Every entry in this file is a machine-learned estimate of what the listed functional would return, not a calculated or measured result. Some random noise has been added.

We report the ML-predicted DFT-r2SCAN solute segregation energy (energy with the dopant at its preferred interface site less that with it in the semiconductor) for an interstitial zirconium atom at the interface of AuSn (relaxed from COD 1510301) on Si(110) (remark: an idealized interface) as -2.5 eV.
The ML-predicted DFT-r2SCAN value of the dopant segregation energy (best interface site relative to the semiconductor interior, negative if the interface is preferred) for a single platinum interstitial at the interface that Si(111) forms with Hf5Si3 (Mn5Si3 type) (remark: an idealized interface) is -1.8 eV.
ML-predicted DFT-r2SCAN predicts the minimum segregation energy (interface minus semiconductor interior, at the most favourable site) for an extra zinc atom between lattice sites in the interfacial region of V3Ge (relaxed from COD 1538974)/Si(001) (remark: an idealized interface) to be -1.3 eV.
Property: segregation energy; system: the Nb0.9Ti0.1O2.45/SiGe(001) interface with zinc at an interstitial site (remark: an idealized interface; a learned potential made the glass); ML-predicted DFT-r2SCAN value: about -1.97 eV.
Method: ML-predicted DFT-r2SCAN; property: interfacial segregation energy; structure: the Sn_Si substitutional defect at the interface that Si(110) forms with VSi2 (remark: an idealized interface); value: -0.1 eV.
This section concerns antimony substituting for Si at the Si(001) face beneath a layer of YIn3 (remark: an idealized interface), whose dopant segregation energy (best interface site relative to the semiconductor interior, negative if the interface is preferred) in ML-predicted DFT-r2SCAN is -1.8 eV.
With the ML-predicted DFT-r2SCAN functional, the bulk-to-interface transfer energy (dopant energy at the best interface site minus that in the semiconductor) for an extra copper atom between lattice sites sitting between the Nb film and the Si(110) surface (remark: an idealized interface) works out to -1.7 eV.
Next is an interstitial nitrogen atom at the buried interface of Ir-covered Si(111) (remark: an idealized interface), where ML-predicted DFT-r2SCAN puts the bulk-to-interface segregation energy at -1.20 eV.
[ML-predicted DFT-r2SCAN] The minimum segregation energy (interface minus semiconductor interior, at the most favourable site) for substitutional carbon at the interface of Si(001) with an overlayer of Pt2Ge (remark: an idealized interface) is -0.9 eV.
For the segregation energy (energy change on moving the dopant from inside the semiconductor to its most stable interface site) for an interface between PtGe and Si(111) containing substitutional magnesium on the Si site (remark: an idealized interface), the ML-predicted DFT-r2SCAN value is -2.5 eV.
The ML-predicted DFT-r2SCAN data give the minimum segregation energy (interface minus semiconductor interior, at the most favourable site) for indium on a host lattice site at the interface of Rh on Si(001) (remark: an idealized interface) as about -1.6 eV.
